Surrogate-model predictions

According to surrogate HSE06, interstitial tungsten diffusion in monoclinic HfO2 (q=+4) has a migration barrier of 2.72 eV.
At the ML-estimated HSE06 level, Zr migration by the interstitial mechanism in CdTe (space group F-43m) (zinc-blende, charge +2) shows a migration barrier of 1.21 eV.
According to ML-predicted HSE06, the (N_i + Cu_i) complex in diamond cubic Si has a binding energy of the complex ((Cu_i–N_i)^× from Cu_i^• + N_i′, energy released on pairing) of 1.48 eV.
According to ML-estimated HSE06, Hf on In's site next to P on In's site in bixbyite In2O3 (space group Ia-3) has a binding energy of the complex (neutral defects, energy released on pairing) of 0.37 eV.
At the estimated HSE06 level, the (Pd_C + Ge_Si) complex in 4H-SiC (space group P63mc, #186) shows a binding energy of the complex ((Ge_Si–Pd_C)′′ from Ge_Si^× + Pd_C′′, energy released on pairing) of 0.08 eV.
According to ML-estimated HSE06, the (W_Ga + Cd_Ga) complex in wurtzite GaN (space group P63mc, #186) has a binding energy of the complex (neutral defects, energy released on pairing) of 3.09 eV.
At the estimated HSE06 level, the (H_i + La_Sn) complex in α-SnO shows a binding energy of the complex ((La_Sn–H_i)^× from La_Sn′ + H_i^•, energy released on pairing) of 0.61 eV.
At the ML-predicted r²SCAN level, Ta migration by the interstitial mechanism in GaAs (space group F-43m) (zinc-blende, charge +3) shows a migration barrier of 1.76 eV.
At the ML-HSE06 level, a complex of substitutional vanadium and substitutional aluminum in alpha-Ge shows a binding energy of the complex ((Al_Ge–vanadium_Ge)^× from Al_Ge′ + vanadium_Ge^•, energy released on pairing) of 0.47 eV.
At the ML-HSE06 level, interstitial aluminum diffusion in zinc-blende ZnTe (q=+1) shows a migration barrier of 1 eV.
According to ML-HSE06, S on N's site next to Sr on B's site in BN (space group F-43m) has a binding energy of the complex (neutral defects, energy released on pairing) of 5.01 eV.
According to estimated r²SCAN, interstitial carbon diffusion in ordered zinc-blende Si0.5Ge0.5 (q=+2) has a migration barrier of 0.83 eV.
According to ML-predicted HSE06, the (Mo_Ga + Mo_Ga) complex in β-Ga2O3 has a binding energy of the complex ((Mo_Ga–Mo_Ga)^•••• from Mo_Ga^•• + Mo_Ga^••, energy released on pairing) of -1.2 eV.
According to ML-estimated HSE06, the (W_Zr + P_Zr) complex in monoclinic ZrO2 (space group P21/c, #14) has a binding energy of the complex (Fermi level at the conduction band minimum, energy released on pairing) of 0.09 eV.
According to surrogate r²SCAN, interstitial hafnium diffusion in bixbyite Y2O3 (q=+2) has a migration barrier of 2.11 eV.
According to ML-HSE06, In on Mo's site next to Ti on Mo's site in 2H-MoS2 (space group P63/mmc) has a binding energy of the complex (neutral defects, energy released on pairing) of 0.13 eV.